Formula & Space group & Case & Functional & Result \\
\hline
cubic SrF$_2$ (110)/MgTe$_2$S$_5$ (110) [Pbcn] heterostructure, fit 2 & - & - & ML-r2SCAN+rVV10 with HSE06 band edges & valence band offset E$_v$(film) − E$_v$(substrate) -3.93 eV \\
Cd$_3$Ga$_2$Si$_3$O$_{12}$ & Ia$\bar{3}$d & (110) surface & ML-r2SCAN+rVV10 & ionization potential 6.51 eV \\
Sb$_2$Se$_3$ (antimony selenide) & P2$_1$/m & neutral antimony monovacancy, under antimony-rich conditions & ML-r2SCAN+rVV10 & ΔE$_f$ 1.07 eV \\
Hf$_2$Cu$_2$B$_3$ & Cmcm & - & ML-r²SCAN & B$_0$ 209 GPa \\